Properties predicted by machine learning for possibly hypothetical materials (not simulated directly).

Q: What does ML-r²SCAN with hybrid band edges give for amorphous Al0.9Ti0.1O1.55/Si (remark: a learned potential made the glass; this method failed a lab check)?
A: The conduction band offset (Al0.9Ti0.1O1.55 relative to Si) is 1.18 eV.

Q: What does ML-r²SCAN give for Ti2Cu3 on GaP(110)?
A: The specific interfacial energy is -0.37 J m-2.

Q: What does ML-HSE give for an O vacancy (V_O) in ordered NaUI0.4Cl0.6O3 (P2_1/m) (remark: further charges may be stable)?
A: The (0/+) defect level above the top of the valence band is 1.63 eV.

Task: estimate the ML-r²SCAN result for the (001) surface of KSi4Pt10Au (Pmmn).
Answer: vacuum work function 2.75 eV

Q: What does ML-GGA-PBEsol give for CrTiC2 (Pmm2)?
A: The bulk modulus B0 is 305 GPa.

Q: What does ML-r²SCAN give for a-Zr28.3Si5O66.7 (remark: a learned potential made the glass)?
A: The static dielectric constant ε0 is 20.2.

Task: estimate the ML-HSE06 + spin-orbit coupling result for the In0.5625Al0.4375As0.375P0.625/AlGaAs (Al fraction 0.6875) heterojunction, pseudomorphic on GaAs(110) (remark: this method failed a lab check).
Answer: valence band lineup (In0.5625Al0.4375As0.375P0.625 measured from Al0.6875Ga0.3125As) 0.00 eV

Q: What does ML-r²SCAN+rVV10 give for Pd(001) on Zr-ended ZrB2(0001) (aluminium diboride structure) (remark: this method failed a lab check)?
A: The ideal work of separation is 5.61 J m-2.